Neural-network predictions:

ML-r2SCAN+rVV10 predicts that amorphous Al0.66W0.34O0.92N0.72 (remark: a learned potential made the glass) has a density of 5.36 g/cm³.

ML-r2SCAN+rVV10 predicts that amorphous ZnO–Ta2O5–HfO2 (55 mol% ZnO, 17 mol% Ta2O5, 28.1 mol% HfO2) (remark: a learned potential made the glass) has a density of 7.63 g/cm³.

ML-r2SCAN gives amorphous Zr71Lu29 (at.%) (remark: a learned potential made the glass) a density of 8.06 g/cm³.

ML-r2SCAN+rVV10 predicts that amorphous Ge50As33Te17 (at.%) (remark: a learned potential made the glass) has a density of 5.25 g/cm³.

ML-r2SCAN+rVV10 predicts that amorphous ZnO–Ta2O5–In2O3 (56.1 mol% ZnO, 25.9 mol% Ta2O5, 18 mol% In2O3) (remark: a learned potential made the glass) has a density of 7.13 g/cm³.

ML-r2SCAN+rVV10 predicts that amorphous TeO2-ZrO2-TiO2 (molar ratio 87:8:5) (remark: a learned potential made the glass) has a density of 5.45 g/cm³.

ML-r2SCAN+rVV10 gives amorphous Ge34Sb17Te49 (at.%) (remark: a learned potential made the glass) a density of 5.66 g/cm³.

ML-r2SCAN+rVV10 gives amorphous TiO2–WO3–HfO2 (49 mol% TiO2, 42 mol% WO3, 9 mol% HfO2) (remark: a learned potential made the glass) a density of 5.27 g/cm³.

ML-r2SCAN+rVV10 predicts that amorphous Ge5Si28Se67 (at.%) (remark: a learned potential made the glass) has a density of 3.36 g/cm³.

ML-r2SCAN predicts that amorphous Co57B43 (remark: a learned potential made the glass) has a density of 7.61 g/cm³.

ML-r2SCAN+rVV10 gives amorphous Nb2O5–ZrO2 (41.8 mol% Nb2O5, 58.2 mol% ZrO2) (remark: a learned potential made the glass) a density of 4.85 g/cm³.

ML-r2SCAN+rVV10 predicts that amorphous Si68P32 oxynitride with 50% N (remark: a learned potential made the glass) has a density of 2.78 g/cm³.